ZrReGe in P-62m, (11-21) surface by ML-DFT (r2SCAN) -> work function φ 4.36 eV